# ML estimates for possibly hypothetical materials (not simulated directly)

KW19Rh30(0001) (space group P-6); ML-r2SCAN; surface formation energy: 1.05 J m⁻²